Within ML-HSE06 hybrid DFT, Na4TaNb3O12 [R3] is found to have a static dielectric constant of 38.
kesterite-type Cu2ZnGeTe4(001) with a tetragonal ThOS(001) overlayer was studied in ML-r2SCAN+rVV10 (remark: this method failed a lab check), where its work of separation equals 0.6 J/m².
Within ML-r2SCAN meta-GGA, Y3Mg9In3Cu2Au6 [P21/m] is found to have a plasma frequency of 4.0 eV.
Within ML-r2SCAN+rVV10, amorphous Si52Zn32Ge16 oxide (remark: a learned potential made the glass) is found to have a density of 3.3 g/cm³.
Within ML-r2SCAN+rVV10, Zn4Hg8Se9 [Pnnm] is found to have a mean lattice thermal conductivity with one isotope of each element at 300 K by the Boltzmann equation in r2SCAN of 0.4 W/(m K).
1L PdS2/TiC(100) was studied in ML-r2SCAN+rVV10, where its unrelaxed work of separation equals 0.6 J/m².
Within ML-r2SCAN+rVV10, orthorhombic ZnSb(100) with a tetragonal AlGaAs2(100) [zincblende (110)] overlayer (remark: this method failed a lab check) is found to have a work of separation of 0.8 J/m².
Phosphorus diffusing interstitially in Ge2P [P-3m1] (path: the easiest) was studied in ML-r2SCAN on a learned potential's paths, where its migration barrier equals 0.4 eV.